Machine-learning estimates

According to ML-r²SCAN, a neutral tantalum vacancy in Ta2AlC (space group P63/mmc) (in the tantalum-rich limit) has a defect formation enthalpy ΔHf of 3.36 eV.

According to ML-r²SCAN+rVV10, a neutral europium vacancy in KEuS2 (space group R-3m) (in the europium-rich limit) has a defect formation enthalpy ΔHf of 7.78 eV.

At the ML-r²SCAN level, a neutral sodium vacancy in CsNaPd2 (space group Pnma) (in the sodium-rich limit) shows a defect formation enthalpy ΔHf of 1.00 eV.

According to ML-r²SCAN+rVV10, a neutral sulfur vacancy in Sr2YAgS4 (space group P2/m) (in the sulfur-rich limit) has a defect formation enthalpy ΔHf of 3.61 eV.

At the ML-r²SCAN level, a neutral indium vacancy in Ba2Au3In2 (space group C2/m) (in the indium-rich limit) shows a defect formation enthalpy ΔHf of 0.95 eV.

At the ML-r²SCAN level, a neutral Cu vacancy in AcYCu6Ga4Rh4O24 (space group P23) (Cu-rich) shows a defect formation enthalpy ΔHf of 3.60 eV.

According to ML-r²SCAN, a neutral selenium vacancy in MgMnHf2Se6 (space group C2/m) (in the selenium-rich limit) has a defect formation enthalpy ΔHf of 3.82 eV.

According to ML-r²SCAN, a neutral indium vacancy in Y5In3 (space group C2/m) (in the indium-rich limit) has a defect formation enthalpy ΔHf of 2.26 eV.

According to ML-r²SCAN, a neutral Ni vacancy in V3CoNi4 (space group I4/mmm) (Ni-rich) has a defect formation enthalpy ΔHf of 2.32 eV.

According to ML-r²SCAN, a neutral nitrogen vacancy in HfMo7N12 (space group Cm) (in the nitrogen-rich limit) has a defect formation enthalpy ΔHf of 1.14 eV.

According to ML-r²SCAN, a neutral platinum vacancy in Lu2PtGe6 (space group Cmce) (in the platinum-rich limit) has a defect formation enthalpy ΔHf of 2.86 eV.

According to ML-r²SCAN+U, a neutral oxygen vacancy in ZnNiV2O7 (space group P21/c) (in the oxygen-rich limit) has a defect formation enthalpy ΔHf of 3.91 eV.

At the ML-r²SCAN level, a neutral gold vacancy in Au2In (space group I4/mmm) (in the gold-rich limit) shows a defect formation enthalpy ΔHf of 0.19 eV.

At the ML-r²SCAN level, a neutral Co vacancy in LaCo2Ga3 (space group Cmcm) (Co-rich) shows a defect formation enthalpy ΔHf of 0.57 eV.

At the ML-r²SCAN level, a neutral oxygen vacancy in Fe4Sb2O9 (space group P-1) (in the oxygen-rich limit) shows a defect formation enthalpy ΔHf of 3.54 eV.

At the ML-r²SCAN level, a neutral vanadium vacancy in LiBeVO4 (space group I-4) (in the vanadium-rich limit) shows a defect formation enthalpy ΔHf of 13.21 eV.

According to ML-r²SCAN, a neutral cadmium vacancy in Ba4Cd (space group I4/mmm) (in the cadmium-rich limit) has a defect formation enthalpy ΔHf of 0.78 eV.

According to ML-r²SCAN, a neutral platinum vacancy in Mn4CoPd2Pt5 (space group F-43m) (in the platinum-rich limit) has a defect formation enthalpy ΔHf of 1.71 eV.

At the ML-r²SCAN level, a neutral oxygen vacancy in LiHTeO4 (space group Pc) (in the oxygen-rich limit) shows a defect formation enthalpy ΔHf of 1.44 eV.

According to ML-r²SCAN, a neutral titanium vacancy in TiTaN2 (space group R-3m) (in the titanium-rich limit) has a defect formation enthalpy ΔHf of 1.66 eV.

At the ML-r²SCAN level, a neutral oxygen vacancy in LaNbO3 (space group Pnma) (in the oxygen-rich limit) shows a defect formation enthalpy ΔHf of 5.98 eV.

At the ML-r²SCAN+U level, a neutral oxygen vacancy in Cu3ZnCr4O12 (space group Im-3) (in the oxygen-rich limit) shows a defect formation enthalpy ΔHf of 2.24 eV.

According to ML-r²SCAN, a neutral sulfur vacancy in Pt8Rh3RuS16 (space group I-4) (in the sulfur-rich limit) has a defect formation enthalpy ΔHf of 2.69 eV.

At the ML-r²SCAN level, a neutral bismuth vacancy in Y4C2Bi (space group Cmcm) (in the bismuth-rich limit) shows a defect formation enthalpy ΔHf of 3.37 eV.